Neural-network predictions for possibly hypothetical materials (not simulated directly)

We ran ML-r²SCAN with HSE06 band edges on Ca on N's site in InHf3N5 (space group R3) (remark: further charges may be stable) and found that its transition level above valence band (0/-1) is 2.10 eV.

We ran ML-r²SCANh on Np2PuS6 (space group Immm) and found that its energy of formation is -1.94 eV per atom.